Surrogate-model predictions

orthorhombic VB (010) on a tetragonal ZrSiSe (001) substrate / estimated r2SCAN+rVV10 / work of separation: 2.02 J m⁻²
P6/mmm NbAu2(10-10) on Fd-3m LaRu2(100) / estimated r2SCAN+rVV10 / work of separation: 4.21 J m⁻²
rhombohedral Bi (0001) on an orthorhombic YGe3 (010) substrate / estimated r2SCAN+rVV10 / work of separation: 1.23 J m⁻²
orthorhombic Ti2Se (110) on a cubic Th (111) substrate / estimated r2SCAN+rVV10 / work of separation: 2.53 J m⁻²
cubic NbC (100) on a cubic Ra (100) substrate / estimated r2SCAN+rVV10 / work of separation: 0.99 J m⁻²
cubic YPd3 (100) on a cubic SrTl (110) substrate / estimated r2SCAN+rVV10 / work of separation: 2.6 J m⁻²
hexagonal ZrTe (10-11) on a monoclinic TaAs2 (20-1) substrate / estimated r2SCAN+rVV10 / work of separation: 2.49 J m⁻²
cubic BaMoO3 (111) on a hexagonal YCu5 (0001) substrate / estimated r2SCAN+rVV10 / work of separation: 2.35 J m⁻²
cubic Ca (100) on a cubic LiF (100) substrate / estimated r2SCAN+rVV10 (remark: this method failed a lab check: work of separation) / work of separation: 0.39 J m⁻²
trigonal Ge2As2Te5 (0001) on an orthorhombic RuAl2 (101) substrate / estimated r2SCAN+rVV10 / work of separation: 1.22 J m⁻²
orthorhombic CoGe2 (201) on a rhombohedral Bi4Se3 (0001) substrate / estimated r2SCAN+rVV10 / work of separation: 0.79 J m⁻²
tetragonal Nb3Si (100) on a cubic Li (110) substrate / estimated r2SCAN+rVV10 / work of separation: 1.89 J m⁻²
P4/mmm CuAu(001) on Pbam Ru5Si3(010) / estimated r2SCAN+rVV10 / work of separation: 3.52 J m⁻²
monoclinic Cu6Sn5 (100) on a tetragonal PaAs2 (001) substrate / estimated r2SCAN+rVV10 / work of separation: 1.22 J m⁻²
Pbam Y4C5(010) on I4/mmm TaNi2(112) / estimated r2SCAN+rVV10 / work of separation: 3.56 J m⁻²
cubic Yb (110) on a monoclinic MoO2 (10-1) substrate / estimated r2SCAN+rVV10 / work of separation: 2.21 J m⁻²
Pm-3n W(110) on I-42d CuInTe2(110) / estimated r2SCAN+rVV10 (remark: this method failed a lab check: work of separation) / work of separation: 2.43 J m⁻²
cubic VRh3 (100) on a tetragonal MnPt (110) substrate / estimated r2SCAN+rVV10 / work of separation: 4.56 J m⁻²
trigonal SnS2 (0001) on an orthorhombic SrV2O6 (001) substrate / estimated r2SCAN+rVV10 / work of separation: 0.22 J m⁻²
cubic Fe3Si (110) on a trigonal Ni2In3 (10-10) substrate / estimated r2SCAN+rVV10 / work of separation: 2.74 J m⁻²
orthorhombic Ti9Se2 (100) on a cubic Cs2PbCl6 (110) substrate / estimated r2SCAN+rVV10 (remark: this method failed a lab check: work of separation) / work of separation: 2.55 J m⁻²
orthorhombic PbCl2 (101) on a rhombohedral CuGaO2 (01-12) substrate / estimated r2SCAN+rVV10 / work of separation: 0.56 J m⁻²
cubic NdHg (110) on a cubic Pd (110) substrate / estimated r2SCAN+rVV10 / work of separation: 4.01 J m⁻²
cubic YPd3 (100) on a cubic Rh (100) substrate / estimated r2SCAN+rVV10 / work of separation: 4.05 J m⁻²